Estimates, from a fitted model

# ML-estimated formation enthalpy per atom [eV/atom]; ML-estimated incompressibility [gigapascals]
TeSeO5 = -0.94, 37.0
SrHf2F10 = -4.09, 50
GaH3 = 0.17, 8.8
Ga2Ni = -0.34, 117
Sb2In = -0.09, 41.0
As3P5 = -0.04, 29.8
Tl3CoBrCl6 = -1.01, 19.8
NaClO2F2 = -1.02, 18.0
Ni2Ti = -0.37, 184
Ho2Tl = -0.45, 60
K0.9Cs0.1Cl = -2.27, 17.7
La3GeRh2 (P6_3/mmc) = -0.81, 71
Pd2HfO4 (Pnma) = -1.95, 190
Ge3Bi2S6 = -0.40, 33.9
CaB2 = -0.39, 120
Cs4EuI6 = -1.79, 11.8